Estimates, from a fitted model

Table. ML-estimated Vickers hardness [GPa].
Ta0.85Ti0.15 | 2.3
V3.43Ge0.57 | 7.7
CaCo3InO5 | 7.6
ZrTa2 | 4.0
Ba0.63Ca2.37Si4 | 4.3
HfNbDyVZr | 2.8
Fe2InO2 | 5.0
In4Sn7 | 0.71
Gd3BeSi2 [Pnma] | 5.0
PdB6 | 24
TiGa0.36Si1.64 | 9
MgAu0.85Pt0.15 | 3.0
Ti0.82V0.1Al0.9936Si0.0864 [P4/mmm] | 4.4
HfTlAgS3 | 1.5
Mg5.7Mn0.3SiGe2 [Immm] | 5.0
EuSmAgO3 | 5.5
Ti2.85Hf0.15N1.29 [R-3m] | 10
SmEuCuTe3 | 1.7
HfSiS4 | 4.0
GeRh5 | 3.9
Fe2.15Ir5P0.6Si1.4 | 9